Output of a DFT surrogate for possibly hypothetical materials (not simulated directly).

With ML-r2SCAN+rVV10, we obtain for KHoS2(10-11) (R-3m) on top of ScSi(111) (Cmcm) (remark: this method failed a lab check) a work of separation of 0.76 J/m². Calculations on Ag3Sn(001) (Pmmn) on top of SiGe(110) (F-43m) with ML-r2SCAN+rVV10 (remark: this method failed a lab check) yield a work of separation of 1.51 J/m². With ML-r2SCAN+rVV10, we obtain for Fm-3m Yb(110) on P2/c GdTaO4(001) (remark: this method failed a lab check) a work of separation of 1.63 J/m². With ML-r2SCAN+rVV10, we obtain for Fm-3m Na2Te(110) on Fm-3m Na2Te(111), fit 2 (remark: this method failed a lab check) a work of separation of 0.38 J/m². Calculations on F-43m BeTe(110) on P-31m SrSb2O6(11-20) with ML-r2SCAN+rVV10 (remark: this method failed a lab check) yield a work of separation of 1.60 J/m². Calculations on P42/ncm AuI(001) on Cmcm La3TaO7(001), fit 2 with ML-r2SCAN+rVV10 (remark: this method failed a lab check) yield a work of separation of 0.31 J/m². With ML-r2SCAN+rVV10, we obtain for Fm-3m TiN(100) on R-3m RbTmS2(10-14) (remark: this method failed a lab check) a work of separation of 0.68 J/m². Calculations on R-3m SrSn2As2(0001) on Ibam SiS2(010) with ML-r2SCAN+rVV10 (remark: this method failed a lab check) yield a work of separation of 0.20 J/m². Calculations on CuSbS2(001) (Pnma) on top of MgO(100) (Fm-3m) with ML-r2SCAN+rVV10 (remark: this method failed a lab check) yield a work of separation of 0.42 J/m². With ML-r2SCAN+rVV10, we obtain for As2Te3(100) (C2/m) on top of Rb2HgO2(001) (I4/mmm) (remark: this method failed a lab check) a work of separation of 0.19 J/m². Calculations on La2Zr2O7(110) (Fd-3m) on top of Sc2O3(110) (Ia-3) with ML-r2SCAN+rVV10 (remark: this method failed a lab check) yield a work of separation of 1.66 J/m². With ML-r2SCAN+rVV10, we obtain for YAg(100) (Pm-3m) on top of HfO2(111) (Fm-3m), lattice match 2 (remark: this method failed a lab check) a work of separation of 1.74 J/m². Calculations on Pm-3m ScPt(110) on I41/amd Sn(101) with ML-r2SCAN+rVV10 (remark: this method failed a lab check) yield a work of separation of 1.90 J/m². Calculations on Dy2O3(110) (Ia-3) on top of InGaN2(100) (Pmc21) [wurtzite (11-20)] with ML-r2SCAN+rVV10 (remark: this method failed a lab check) yield a work of separation of 1.60 J/m². Calculations on I4/mmm TiH2(101) on I-42m Cu2CdSnTe4(101) with ML-r2SCAN+rVV10 (remark: this method failed a lab check) yield a work of separation of 0.99 J/m². Calculations on ZnF2(100) (P42/mnm) on top of ZrOS(110) (P213) with ML-r2SCAN+rVV10 (remark: this method failed a lab check) yield a work of separation of 1.43 J/m². Calculations on CaPtF6(01-12) (R-3) on top of Li2S(110) (Fm-3m) with ML-r2SCAN+rVV10 (remark: this method failed a lab check) yield a work of separation of 0.76 J/m². With ML-r2SCAN+rVV10, we obtain for P212121 BaGeO3(001) on F-43m AlSb(110) (remark: this method failed a lab check) a work of separation of 0.66 J/m². With ML-r2SCAN+rVV10, we obtain for Fe3Si(111) (Fm-3m) on top of YCrO3(110) (Pnma) (remark: this method failed a lab check) a work of separation of 2.44 J/m². Calculations on P21 HfZrO4(001) [ferroelectric hafnia (100)] on R-3c Ga2O3(01-12) with ML-r2SCAN+rVV10 (remark: this method failed a lab check) yield a work of separation of 2.96 J/m². Calculations on TiAl(110) (P4/mmm) on top of InSe(0001) (P63/mmc) with ML-r2SCAN+rVV10 (remark: this method failed a lab check) yield a work of separation of 1.06 J/m². Calculations on RuAs2(010) (Pnnm) on top of FeRh(100) (Pm-3m) with ML-r2SCAN+rVV10 (remark: this method failed a lab check) yield a work of separation of 2.97 J/m². With ML-r2SCAN+rVV10, we obtain for ZrRu(110) (Pm-3m) on top of AlInAs2(112) (P-4m2) [zincblende (110)] (remark: this method failed a lab check) a work of separation of 2.56 J/m². With ML-r2SCAN+rVV10, we obtain for Fm-3m Li2O(111) on F-43m AlP(110) (remark: this method failed a lab check) a work of separation of 0.58 J/m².